| Compound | Symmetry | Case | Theory | Remark | Result |
|---|---|---|---|---|---|
| Na30Cr5P8N12 | P63mc | neutral N vacancy, N-rich limit | ML-DFT (r2SCAN) | - | E_f 1.85 eV |
| YBe2B13 | C2/m | (20-3) surface | ML-RPBE | - | CO adsorption energy (RPBE) -1.40 eV |
| monolayer PtSe2 on Sb(01-12) | - | - | ML-r2SCAN+rVV10 with HSE06 band edges | this method failed a lab check | barrier height ΦBn 0.59 eV |
| GeTa2O7 | C2/c | - | ML-r2SCAN+U | - | shear modulus of elasticity 88 GPa |
| SrFeCr2O8 | C2/m | - | ML-r2SCAN+U | - | mh* 6.1 m_e |
| a-As–Te–S (4 at.% As, 61 at.% Te and 35 at.% S) | - | - | ML-r2SCAN+rVV10 | a learned potential made the glass | energy of formation ΔEf 0.11 eV atom⁻¹ |
| amorphous SiO2/HfO2 with an oxide layer of 50% B and 50% In | - | - | ML-DFT (r2SCAN) | a learned potential made the glass; this method failed a lab check; the HfO2 is largely crystalline | threshold voltage shift ΔVth -0.122 V |
| HgCd2S3 | P31m | - | ML-HSEsol | - | estimated band gap Eg 1.46 eV |
| Ca5Be10Zn3N12 | C2/c | - | ML-DFT (r2SCAN) | - | shear modulus of elasticity 112 GPa |
| Bi | R-3m | dilute Ga solute | ML-r2SCAN+rVV10 | - | solution energy relative to the elemental solute 0.59 eV |
| BaMo2O6(103) | P4/mmm | - | ML-BEEF-vdW, on RPBE's structures | - | E_ads(H) from BEEF-vdW -0.24 eV |
| amorphous SiO2–HfO2 dielectric stack incorporating a layer of Tb–Zr–O with cation fractions of 75% Tb and 25% Zr | - | - | ML-DFT (r2SCAN) | a learned potential made the glass; this method failed a lab check; the HfO2 is largely crystalline | threshold voltage shift ΔVth -0.332 V |
| interface of AlAs0.1875P0.3125Sb0.5 with Al0.5Ga0.5As0.375Sb0.625, strained to InAs (001) | - | - | ML-HSE06 with spin–orbit coupling | this method failed a lab check | Ec(Al0.5Ga0.5As0.375Sb0.625) - Ec(AlAs0.1875P0.3125Sb0.5) 0.22 eV |
| a-Si0.103B0.897:H (32 at.% H, 1.526 g/cm3) | - | - | ML-r2SCAN+rVV10 | a learned potential made the glass | tensile modulus 72 GPa |
| BeTe (001)/La3Sn7 interface | - | - | ML-r2SCAN with HSE06 band edges | this method failed a lab check | barrier height ΦBn 1.53 eV |
| Ta12P7 | P-6 | - | ML-DFT (r2SCAN) | - | Drude plasma energy ħΩ_p 1.98 eV |
| Pd4SeS3 | P-6m2 | (0001) surface | ML-DFT (PBEsol) | - | work function 5.47 eV |
| BiTeO4 | R-3m | neutral O vacancy, O-rich limit | ML-DFT (r2SCAN) | - | E_f 1.22 eV |
| Cs2GaTe9 | P-1 | - | ML-DFT (r2SCAN) | without LO-TO splitting | maximum zone-center phonon frequency (no LO-TO splitting) 205 cm^-1 |
| hydrogen in copper at 750 K | - | - | ML-DFT (r2SCAN) | - | grain boundary segregation free energy -0.20 eV |
| amorphous zirconium niobium strontium oxide (Nb/(Zr+Nb+Sr) = 0.18, Sr/(Zr+Nb+Sr) = 0.18) | - | - | ML-r2SCAN+rVV10 | a learned potential made the glass | material density 5.13 g/cm3 |
| CdTe (110)/ZrC interface | - | - | ML-DFT (r2SCAN) | - | interface energy 0.70 J/m^2 |
| interface of In0.1875Al0.125Ga0.6875P with MgSSe (Se fraction 0.1875), strained to GaAs (110) | - | - | ML-HSE06 with spin–orbit coupling | this method failed a lab check | Ev(In0.1875Al0.125Ga0.6875P) - Ev(MgS0.8125Se0.1875) 1.94 eV |
| Mg2GaSbN4 | Pmn21 | C substituting for N | ML-hybrid DFT (HSE06) | further charges may be stable | (0/1−) defect level above the top of the valence band 1.79 eV |
| OsRe in contact with SiO2 | - | - | ML-DFT (r2SCAN) | a learned potential made the glass | unrelaxed Wad 1.04 J/m^2 |
| Ba3Ga6Ge7As4 | F-43m | - | ML-r2SCAN+rVV10 | - | heat of formation -0.47 eV atom⁻¹ |
| Sb(BO3)(TeO3) | P-1 | - | ML-r2SCAN+rVV10 | without LO-TO splitting | maximum zone-center phonon frequency (no LO-TO splitting) 1198 cm^-1 |
| Y2O3 | Ia-3 | N substituting for O | ML-PBE0 | further charges may be stable | (0/1−) defect level above the top of the valence band 2.86 eV |
| C16H10AgClN2O4 | Pc | - | ML-r2SCAN+rVV10 | - | heat of formation -0.09 eV atom⁻¹ |
| FrHg2BSe4 | Pmn21 | (010) surface | ML-BEEF-vdW, on RPBE's structures | - | E_ads(H) from BEEF-vdW 1.02 eV |
| interface of β-(In0.125Ga0.875)2O3 with β-AlIn0.5Ga0.5O3, strained to β-Al0.25In0.25Ga1.5O3 (010) | - | - | an ML model of a dielectric-dependent hybrid with spin–orbit coupling | this method failed a lab check | Ev(β-In0.25Ga1.75O3) - Ev(β-AlIn0.5Ga0.5O3) 0.03 eV |
| LaPdGa3 | I-4m2 | - | ML-DFT (r2SCAN) | - | shear modulus of elasticity 40.9 GPa |